Surrogate-model predictions

hexagonal Hf5Al3N(10-10)/tetragonal zinc tin phosphide (110) stack by surrogate r2SCAN+rVV10 (remark: this method failed a lab check: work of separation) → work of separation 2.33 J/m²